About these data: all values are estimated by a machine-learned model of the named method and are neither calculated nor measured. Some random noise has been added.

The attachment energy (one extra neutral interstitial joining a neutral cluster, positive if bound) that ML-HSE06 assigns to a vacancy with three Sn on neighbouring lattice sites in Si after capturing a single Pt interstitial is 2.8 eV.
According to ML-HSE06, the total binding energy (fully separated minus clustered, neutral charge states throughout) for a vacant site bordered by one P and one C in substitutional positions in Ge equals 2.21 eV.
The value we adopt for the ML-HSE06 defect-defect binding energy of SiGe, ordered as zinc blende (the real alloy is random) containing the Fe-on-Ge substitution and a single Ca atom replacing Ge as nearest neighbours (remark: all defects neutral) is 0.79 eV.
In the ML-HSE06 description of substitutional Hf directly beside one Cl atom in place of a host Si atom in silicon, the association energy (energy released on pairing, with all species neutral) is 2.03 eV.
In the ML-HSE06 description of Na at an interstitial site taken up by a vacancy in Ge, the complex binding energy (sum of the two neutral formation energies minus that of the neutral pair) is 1.01 eV.
In the ML-HSE06 description of Si (Fd-3m) containing interstitial Nb attached to a monovacancy with two B substituted in its first shell, the incremental binding energy (separate cluster and interstitial minus the combined complex, all neutral) is 4.0 eV.
The value we adopt for the ML-HSE06 sequential binding energy (energy with which the preformed neutral cluster holds one further neutral interstitial) of the F interstitial held at a dopant-vacancy complex of composition S4V in Ge (Fd-3m) is about 1.3 eV.
The table lists the ML-HSE06 pair binding energy (energy of the isolated neutral defects minus that of the neutral pair) for a pair of adjacent defects in SiGe, ordered as zinc blende (the real alloy is random) comprising the S_i defect and one Zr atom in an interstitial position as 1.42 eV.
